We used a machine-learned model to estimate what the named method would give for every value below; these are not calculations or measurements. Some random noise has been added.

ML-DFT-HSE06 puts the binding energy (positive if they attract) (between neutral defects) for the Mo_In-Ta_i complex in cubic In2O3 at -0.21 eV.
Property: neutral-interstitial binding energy; system: Ru at an interstitial site added to the Ge3V cluster in diamond cubic elemental silicon; ML-DFT-HSE06 value: 4.1 eV.
The entry for the B_i defect at the interface between gallium (α-gallium) and silicon(100) (remark: an idealized interface) records the ML-DFT-r2SCAN interfacial dopant segregation energy as -3.38 eV.
Based on ML-DFT-HSE06, the binding energy Eb for neutral defects (isolated defects minus complex) for a platinum-for-germanium substitution adjacent to a tungsten-for-silicon substitution in zinc-blende SiGe (F4̄3m, alloy in an ordered configuration) is estimated at 0.41 eV.
Q: What is the ML-DFT-r2SCAN relaxed film-substrate work of separation for the nickel monoaluminide (110)/Si-terminated cobalt monosilicide (111) stack with O at 3/4 monolayer coverage between the layers (remark: not checked against measurements)? A: 0.91 J/m2.
The ML-DFT-HSE06 number for the binding energy (positive if they attract) (between neutral defects) of the phosphorus–vacancy complex (P_O–v_O) in alpha-alumina is 3.8 eV.
The ML-DFT-r2SCAN functional places the bulk-to-interface segregation energy for a single Ru interstitial at the interface between ZrW2 and silicon(110) (remark: an idealized interface) at about -3.6 eV.
Entry for Ag on Si's site next to interstitial F in zinc-blende SiGe (F-43m, an ordered alloy): ML-DFT-HSE06 binding energy (positive if they attract) (between neutral defects) = 0.6 eV.
For Co on Ge's site next to Cr on Ge's site in zinc-blende SiGe (F-43m, an ordered alloy), we find the ML-DFT-HSE06 pair binding energy for neutral defects (positive = bound) to be 0.5 eV.
We report the ML-r2SCAN+rVV10 relaxed film-substrate work of separation for the iron(110)/Pd-terminated PdCoO2(0001) interface with 5.8 B atoms per square nanometre (remark: this method has passed no lab check, and failed one on pairs that react) as 5.62 J/m2.
Within ML-DFT-HSE06, the pairing energy for neutral defects (positive = bound) for H on O's site next to P on O's site in monoclinic ZrO2 (P21/c) comes to 0.22 eV.
Based on ML-DFT-HSE06, the binding energy for neutral defects (positive means attraction) for an interstitial Ru atom neighboring an interstitial Mn atom in diamond-cubic Ge (Fd-3m, no. 227) is estimated at 1.5 eV.
Our ML-DFT-HSE06 estimate of the E_bind (neutral pair from neutral constituents, isolated defects minus complex) for Cu on Ge's site next to interstitial C in diamond-cubic Ge (Fd-3m) is about 1.2 eV.
Density functional theory with ML-r2SCAN+rVV10 puts the separation energy per unit area (after relaxation, impurity kept on the side that minimizes the energy) for the tin(100)/PdCoO2(01-12) interface after the addition of an amount of S equivalent to 1/3 ML (remark: this method has passed no lab check, and failed one on pairs that react) at 1.4 J/m2.
Question: For Co at an interstitial site held at a cluster of one Al substituted next to a vacancy in α-germanium, what is the attachment energy (one extra neutral interstitial joining a neutral cluster, positive if bound) in ML-DFT-HSE06? Answer: about 2.6 eV.
The short answer is that the ML-DFT-HSE06 complex binding energy (positive if bound) for neutral defects for In on B's site next to interstitial Hf in BN (F-43m) is 0.1 eV.
